Compound & Symmetry & System & Functional & Remark & Result \\
\hline
Ta3Zr on amorphous Al2O3 & - & - & ML-r2SCAN & a learned potential made the glass & unrelaxed work of separation 3.3 J m⁻² \\
K2Cu3Ir6Au & Pmmm & - & ML-PBEsol & - & modulus of elasticity in shear 49 GPa \\
La₂O₂(SO₄) & C2/c, monoclinic & hafnium-on-lanthanum substitution (Hf_La), growth conditions giving the lowest defect formation energy & ML-r²SCAN with HSE06 band edges & further charges may be stable & formation energy with the Fermi level at midgap 1.2 eV \\
amorphous Y47Si28Al25 oxide & - & - & ML-HSE06 & a learned potential made the glass & estimated Eg (with band tails) 5.5 eV \\
tetragonal WSi₂(110) deposited on cubic CaO(100) & - & - & ML-r²SCAN+rVV10 with HSE06 band edges & this method failed a lab check & n-type Schottky barrier height 2.2 eV \\
GdBi₃Se₆ & R3m, rhombohedral & - & ML-HSE06+D3 & - & heat of formation -0.8 eV atom⁻¹ \\
Y₂TiNi₃ & R3̄m, rhombohedral & - & ML-r²SCAN, from the Fermi surface & - & directionally averaged Drude plasma energy 3.8 eV \\
Ba3ThF10 & Cmcm & (131) surface, from the bulk band edges & ML-HSE06 & - & ionization potential 9.4 eV \\
Nb₆Ir₇Al₁₆ & Fm3̄m, cubic & - & ML-r2SCAN & - & heat of formation -0.8 eV atom⁻¹ \\
TiTaWMo₃ & P2₁/m, monoclinic & - & ML-r2SCAN & - & estimated band-gap energy 0.0 eV \\
Bi₂TeSe₆ & Pnma, orthorhombic & - & ML-r²SCAN+rVV10 & - & estimated band-gap energy 0.7 eV \\
Ca₃Sn₂As₄ & P2₁/c, monoclinic & - & ML-r2SCAN & - & B0 46 GPa \\
Y₂ZnNi₂TeRh₇ & Cmmm, orthorhombic & - & ML-r2SCAN & - & resistivity ρ at 300 K 32 μΩ-cm \\
AgBiS₂ & R3̄m, rhombohedral & bismuth on the sulfur site (Bi_S), growth conditions giving the lowest defect formation energy & ML-r²SCAN with HSE06 band edges & further charges may be stable & formation energy with the Fermi level at midgap 2.1 eV \\
VZn₆ & R3̄, rhombohedral & (31̄2̄1) facet & ML-r²SCAN+rVV10 & - & E_surf 1.4 J m⁻² \\
K5TlBr4 & I4/m & - & ML-r2SCAN & - & B0 14 GPa \\
ScAgAu₄Zn₂ & R3̄m, rhombohedral & - & ML-r2SCAN & - & heat of formation -0.4 eV atom⁻¹ \\
Ti & I4/mmm, tetragonal & dilute-limit Sb incorporation & ML-r2SCAN & - & dissolution energy from the elemental solute -1.5 eV \\
Al₀.₅In₀.₅As/In₀.₄₃₇₅Al₀.₁₈₇₅Ga₀.₃₇₅As heterostructure, (001) orientation, at the in-plane lattice constant of InP & - & - & ML-HSE06+SOC & this method failed a lab check & barrier height for holes going from In₀.₅Al₀.₅As to In₀.₄₃₇₅Al₀.₁₈₇₅Ga₀.₃₇₅As -0.2 eV \\
cubic YP(100) deposited on tetragonal Pb₂ZrTiO₆(100) [perovskite (110)], lattice match 3 & - & - & ML-r²SCAN+rVV10 with HSE06 band edges & this method failed a lab check & n-type Schottky barrier height 0.9 eV \\
amorphous SiO₂/HfO₂ gate stack with 3.6×10¹⁴ cations/cm² in its MoO_x dipole layer & - & - & ML-r2SCAN & a learned potential made the glass; this method failed a lab check; the HfO2 is largely crystalline & threshold-voltage change (ΔVTH) -0.25 V \\
Cr3Si on α-Ga2O3(11-20) & - & - & ML-r2SCAN & - & interface energy E_int 0.4 J m⁻² \\
β-gallia-type Ga₂O₃(100)–Ce(001) interface & - & - & ML-r²SCAN+rVV10 with HSE06 band edges & - & n-type Schottky barrier height 0.0 eV \\
TlGd(SeO₄)₂ & P3̄m1, trigonal & (011̄1) facet & ML-r2SCAN & - & ionization potential 7.2 eV \\
NaAgB4H4N6 & P-1 & - & ML-r²SCAN+rVV10 & - & estimated band-gap energy 3.2 eV \\
rhombohedral KDyS₂(0001)/ferroelectric orthorhombic HfO₂(100) heterojunction & - & - & ML-r²SCAN+rVV10 with HSE06 band edges & 4f levels left out & barrier height for holes going from KDyS₂ to HfO₂ 5.2 eV \\
Na₂ZnSnTe₄ & I4̄2m, tetragonal & - & ML-r2SCAN & - & modulus of elasticity in shear 9 GPa \\
Ca₂TeO₅ & C2/c, monoclinic & - & ML-HSE06 & - & high-frequency dielectric constant 3.3 \\
Ir(100) contact to monolayer phosphorene & - & - & ML-r²SCAN+rVV10 with HSE06 band edges & this method failed a lab check & n-type Schottky barrier height 0.3 eV \\
Mg₉Ru₂RhN₆ & P3̄m1, trigonal & (011̄4) facet & ML-r2SCAN & - & work function Φ 3.5 eV \\
Ca/6H-SiC(0001) interface & - & - & ML-r²SCAN with HSE06 band edges & this method failed a lab check & n-type Schottky barrier height 1.0 eV \\
Sc₂O₃(110)–NiAl(110) interface & - & - & ML-r²SCAN+rVV10 & this method failed a lab check & work of separation 1.2 J m⁻² \\